About these data: all values are estimated by a machine-learned model of the named method and are neither calculated nor measured. Some random noise has been added.

Surrogate HSE06 hybrid DFT | the nearest-neighbour pair of substitutional Ni on the Mo site and an extra Al atom on the monolayer in single-layer MoSe2 (remark: all defects neutral) | defect-pair binding energy | 2.83 eV
What does surrogate r2SCAN meta-GGA give for the work of separation (relaxed, with the impurity staying on whichever surface gives the lower energy) of Nb-terminated NbB2(0001) (aluminium diboride structure) coated with Li(110), with S impurities at 3.6e14 cm⁻² at the boundary (remark: not checked against measurements)? 1.8 J m⁻².
The overall binding energy obtained with surrogate HSE06 hybrid DFT for a cluster of two P and two S substituted next to a vacancy in α-Ge (remark: all defects neutral) is 7.3 eV.
Applied to RuAl(110) on Re-terminated ReB2(0001) (rhenium diboride structure) with Cr at a dose of 1.2e15 cm^-2 trapped beneath the film (remark: this method has passed no lab check, and failed one on pairs that react), surrogate r²SCAN+rVV10 gives the work of separation as about 4.5 J m⁻².
With surrogate r2SCAN meta-GGA, the dopant segregation energy for an interface between Ru and SiGe(001) containing a single C interstitial (remark: an idealized interface) is -2.33 eV.
As for the Pd interstitial attached to the vacancy-dopant cluster S4V in Si-I (remark: all defects neutral), the interstitial trapping energy with surrogate HSE06 hybrid DFT comes out at about 1.32 eV.
The entry for Re on C's site next to interstitial Co in C (Fd-3m) records the surrogate HSE06 hybrid DFT complex binding energy (> 0 is attractive) for neutral defects as 5.43 eV.
The surrogate HSE06 hybrid DFT value of the binding energy (positive if they attract) (between neutral defects) for a phosphorus-on-germanium substitution adjacent to tungsten in an interstitial position in zinc-blende SiGe (ordered arrangement of the alloy atoms) is 0.12 eV.
Surrogate HSE06 hybrid DFT puts the association energy (neutral pair from neutral constituents, > 0 is attractive) for Ti on Ge's site next to interstitial Cl in diamond-cubic Ge (Fd-3m) at about 1.3 eV.
Surrogate HSE06 hybrid DFT | a complex of copper in an interstitial position and ruthenium in an interstitial position in silicon | binding energy (positive if they attract) (between neutral defects) | 0.4 eV
If surrogate HSE06 hybrid DFT is used for a cluster of one S and two In substituted next to a vacancy in diamond cubic Si (remark: all defects neutral), the resulting total vacancy-dopant binding energy is about 6.09 eV.
The interface segregation energy (lowest-energy interface site minus semiconductor bulk site) that surrogate r2SCAN meta-GGA assigns to one As atom in place of a host Ge atom at the junction of TaC and Ge(110) (remark: an idealized interface) is about -1.1 eV.
For one Hf atom in an interstitial position held at a vacancy decorated with two N on adjacent substitutional sites in diamond-cubic Ge (Fd-3m) (remark: all defects neutral), the stepwise interstitial binding energy at the surrogate HSE06 hybrid DFT level of theory is about 5.2 eV.
Note that the surrogate r2SCAN meta-GGA work of separation for the Pt(111)/VN(001) (rock salt structure) interface with N at a coverage of 0.64 ML (remark: not checked against measurements) is 0.82 J m⁻².
With the surrogate HSE06 hybrid DFT functional, the pair binding energy for neutral defects (energy released on pairing) for a defect pair of Mo on a lattice site and Se on a lattice site in Si works out to 2.0 eV.
